- Ca1 O9 Ra3 Ta2 (P3̄m1): ML-r²SCAN CBM effective mass 0.85 m_0
- HgₓZn₁₋ₓS (x = 0.5625)/GaAs₁₋ₓPₓ (x = 0.0625) heterojunction, pseudomorphic on Al₀.₆₈₇₅Ga₀.₃₁₂₅As(001): ML-HSE06+SOC (remark: this method failed a lab check) conduction-band offset (GaAs₀.₉₃₇₅P₀.₀₆₂₅ minus Hg₀.₅₆₂₅Zn₀.₄₃₇₅S) 0.85 eV
- Bi(011̄2) contact to Bi₂Se₃ monolayer: ML-r²SCAN+rVV10 with HSE06 band edges (remark: this method failed a lab check) electron Schottky barrier -0.75 eV
- ZrSiS contact to HfSe₂ monolayer: ML-r²SCAN+rVV10 W_ad (unrelaxed) 0.27 J m⁻²